ML-HSE predicts that the Si3GeO8(310) surface [Imma] (from the bulk band edges) has an ionization energy of 9.39 eV.

ML-r2SCAN+rVV10 gives the (210) surface of Ba4SSe3 [P-43m] (from the bulk band edges) an ionization energy of 4.66 eV.

ML-r²SCAN gives the Ag2B2TeS3(30-1) surface [C2] (from the bulk band edges) an ionization energy of 5.48 eV.

ML-r²SCAN predicts that the Ca2Mg2As2H4O11(100) surface [P21/m] (from the bulk band edges) has an ionization energy of 7.05 eV.

ML-r²SCAN predicts that the GaZrO4(010) surface [P1] (from the bulk band edges) has an ionization energy of 6.71 eV.

ML-HSE predicts that the (001) surface of Mg2OTe [P4/nmm] (from the bulk band edges) has an ionization energy of 5.42 eV.

ML-HSE predicts that the Cs2Mn3Cl8(0001) surface [R-3m] (from the bulk band edges) has an ionization energy of 5.22 eV.

ML-r²SCAN predicts that the Yb2(S2O4)(HNbO3)2·4H2O(010) surface [P-1] (from the bulk band edges) has an ionization energy of 4.93 eV.

ML-HSE gives the RaInAlSe4(101) surface [P4/nbm] (from the bulk band edges) an ionization energy of 6.22 eV.

ML-r²SCAN predicts that the La3YN4(100) surface [I-43m] (from the bulk band edges) has an ionization energy of 2.87 eV.

ML-HSE predicts that the Ca3BP3(110) surface [P4/mmm] (from the bulk band edges) has an ionization energy of 3.65 eV.

ML-HSE predicts that the AuAsS3(010) surface [Cm] (from the bulk band edges) has an ionization energy of 6.00 eV.

ML-HSE predicts that the FeV2O5(010) surface [Cmcm] (from the bulk band edges) has an ionization energy of 6.70 eV.

ML-r2SCAN+rVV10 gives the HgCdS2(100) surface [Pmn21] (from the bulk band edges) an ionization energy of 5.88 eV.

ML-HSE gives the Ag2SnTe2Se(110) surface [Cmc21] (from the bulk band edges) an ionization energy of 5.43 eV.

ML-HSE gives the Gd6MoO12(14-50) surface [R-3] (from the bulk band edges) an ionization energy of 6.27 eV.

ML-r2SCAN+rVV10 gives the K14Na2NpBe4Bi7(011) surface [C2221] (from the bulk band edges) an ionization energy of 2.46 eV.

ML-HSE predicts that the Sc6WO12(10-11) surface [R-3] (from the bulk band edges) has an ionization energy of 7.94 eV.

ML-HSE predicts that the Na2BaUF8(100) surface [Pmm2] (from the bulk band edges) has an ionization energy of 6.14 eV.

ML-r²SCAN gives the SrNb2O6(100) surface [Pbam] (from the bulk band edges) an ionization energy of 6.78 eV.

ML-HSE gives the (011) surface of Pb3Al2O6 [P-1] (from the bulk band edges) an ionization energy of 6.00 eV.

ML-r²SCAN predicts that the (01-1) surface of Cu3Mo2WO12 [P-1] (from the bulk band edges) has an ionization energy of 7.41 eV.

ML-r²SCAN gives the (10-11) surface of CoScO2 [P63/mmc] (from the bulk band edges) an ionization energy of 3.48 eV.

ML-HSE gives the Cd3Sn2S7(130) surface [Cmc21] (from the bulk band edges) an ionization energy of 6.74 eV.